- Mg2Al2Sn4Ir3C2 (F-43m): ML-DFT-r2SCAN lowest plasmon excitation energy 17 eV
- PaV31C31H (C2/m): ML-DFT-r2SCAN lowest plasmon excitation energy 15 eV
- Ag₅Au₉CuSr₅ (I4̄3m): ML-DFT-r2SCAN lowest plasmon excitation energy 9 eV
- Ge₄La₃Pt₂ (R3̄m): ML-DFT-r2SCAN lowest plasmon excitation energy 14 eV
- Ca₂IrRhZn₆ (R3̄m): ML-DFT-r2SCAN lowest plasmon excitation energy 13 eV
- Ir₃PtSn₄Sr₂ (P4̄m2): ML-DFT-r2SCAN lowest plasmon excitation energy 13 eV
- Ni3TiTe4 (P-43m): ML-DFT-r2SCAN lowest plasmon excitation energy 17 eV
- LaInBi (P4/nmm): ML-r2SCAN+rVV10 lowest plasmon excitation energy 12 eV
- Pd3Zn2In2 (C2/m): ML-DFT-r2SCAN lowest plasmon excitation energy 12 eV
- Ni₁₅Y (P6̄m2): ML-DFT-r2SCAN lowest plasmon excitation energy 10 eV
- In₆MgRh (P4/mmm): ML-DFT-r2SCAN lowest plasmon excitation energy 12 eV
- LaMgZn₄ (P6/mmm): ML-DFT-r2SCAN lowest plasmon excitation energy 12 eV
- Cr₆La₂Te₁₂Y (P6̄2m): ML-r2SCAN+rVV10 lowest plasmon excitation energy 17 eV
- Ag₃La₂Rh₂ (P1): ML-DFT-r2SCAN lowest plasmon excitation energy 11 eV
- CIn₄SeTe₂ (P2/m): ML-DFT-r2SCAN lowest plasmon excitation energy 14 eV
- GdInV₄ (F4̄3m): ML-DFT-r2SCAN lowest plasmon excitation energy 15 eV
- CaLaAl10Ni2 (R-3c): ML-DFT-r2SCAN lowest plasmon excitation energy 15 eV
- Ga₇InNb₇Sr (F4̄3m): ML-DFT-r2SCAN lowest plasmon excitation energy 16 eV
- GeS₄Sn₆ (Cmcm): ML-DFT-r2SCAN lowest plasmon excitation energy 16 eV
- Ba₈Ir₃Pt₆Sr₄ (R3̄m): ML-DFT-r2SCAN lowest plasmon excitation energy 9 eV
- CrGe₂Sc₂Ta (Immm): ML-DFT-r2SCAN lowest plasmon excitation energy 17 eV
- AlCr₃Sc₂Si₆ (P4/mmm): ML-DFT-r2SCAN lowest plasmon excitation energy 19 eV
- Mg2Rh5B2Ge (P4/mbm): ML-DFT-r2SCAN lowest plasmon excitation energy 19 eV
- AuGe₆La₂Pd₄Zn (P4/mmm): ML-DFT-r2SCAN lowest plasmon excitation energy 14 eV